Compound & Space group & Case & Theory & Surface formation energy [J m-2] \\
\hline
Ni3SbTe4 & No. 164 & (01-13) surface & ML-r²SCAN & 0.32 \\
Cs5NdS4 & No. 12 & (100) surface & ML-r²SCAN & 0.16 \\
Rb2TcBr6 & R-3 & (10-11) surface & ML-r2SCAN+rVV10 & 0.20 \\
TiWRe2 & No. 225 & (100) surface & ML-r²SCAN & 3.73 \\